MgMn₂ (101̄0) [P6₃/mmc, hexagonal] by an ML model of the study of adsorption in HSE06 (starting from r2SCAN's structures) -> H adsorption energy (HSE06) -0.61 eV
P6̄2m Pd₂Si (112̄1)/P6̄c2 BaTiSi₃O₉ (0001) interface by ML-r2SCAN+rVV10 (remark: this method failed a lab check) -> work of separation 1.65 J/m2
GaN/amorphous Er₀.₇Si₀.₃O₁.₆₅ interface by ML-r2SCAN with hybrid band edges (remark: a learned potential made the glass; this method failed a lab check; 4f levels left out) -> conduction band discontinuity (Er₀.₇Si₀.₃O₁.₆₅ relative to GaN) 2.27 eV
Ag₂CdTiS₄ [I4̄, tetragonal], Ag vacancy diffusion, ion charge: 1, path: the easiest by ML-HSE06 on a learned potential's paths -> E_m 0.43 eV
Pnnm RuP₂ (010)/I4̄2d CuInTe₂ (001) by ML-r2SCAN+rVV10 with HSE06 band edges -> VBO (RuP₂ relative to CuInTe₂) -0.84 eV
P63/mmc PtSn(10-10) on P4/nmm LaSF(001) by ML-r2SCAN+rVV10 (remark: this method failed a lab check) -> work of separation 0.59 J/m2
amorphous As39Sr38Al23 oxynitride with 37% N by ML-r²SCAN (remark: a learned potential made the glass) -> estimated gap with tail states 2.63 eV
Pmmm KAuO₂ (010)/P6₃/mmc WSe₂ (0001) by ML-r2SCAN+rVV10 with HSE06 band edges -> VBO (KAuO₂ relative to WSe₂) 0.20 eV